RbMn7Ge2(130) surface (space group Cmcm) by ML-r²SCAN -> surface formation energy 0.8 J m-2
SnGaNaTe2Se2 (space group C2) by ML-r2SCAN+rVV10 -> average electron effective mass 0.5 mₑ
lead(II) carbonate (PbCO3) (space group Pbam), O vacancy, in the growth limit that most favours this defect by ML-r2SCAN with HSE06 band edges (remark: further charges may be stable) -> ΔHf (EF = E_VBM + Eg/2) 1.4 eV
interface of β-Lu2O3 with β-Al0.75Ga1.25O3, coherently strained to (−201)-oriented β-Al0.5Ga1.5O3 by an ML model of a dielectric-dependent hybrid + SOC (remark: this method failed a lab check) -> conduction band offset ΔEc (positive if lower in the first layer) -1.1 eV
MgCu6Al5 (space group P-3m1) by ML-r²SCAN -> B0 122 GPa
a-Si0.85Ta0.15O1.335N0.494 by ML-r2SCAN with HSE06's shift (remark: a learned potential made the glass; this method failed a lab check) -> estimated Eg (Tauc) 4.1 eV
amorphous Sb23Si77 by ML-r2SCAN with HSE06's shift (remark: a learned potential made the glass; this method failed a lab check) -> estimated Eg (Tauc) 0.9 eV
ScNiAsO(001) surface (space group P4/nmm) by ML-r²SCAN -> work function 4.9 eV
Mg3Zr2O7 (space group P21), Zr on Mg's site, in the growth that favours it most by ML-r2SCAN with HSE06 band edges (remark: further charges may be stable) -> ΔHf (EF = E_VBM + Eg/2) -2.2 eV
BaYGaGeO6 (space group Pc), (11-1) surface by ML-r2SCAN+rVV10 -> surface formation energy 1.3 J m-2
NbN(10-10) (P-6m2) contact on Mg2Ge(110) (Fm-3m) by ML-r2SCAN+rVV10 with HSE06 band edges (remark: this method failed a lab check) -> Schottky barrier to the conduction band 0.1 eV
Ni3PdO5 (space group Pm) by ML-r2SCAN+U -> estimated bandgap energy 0.2 eV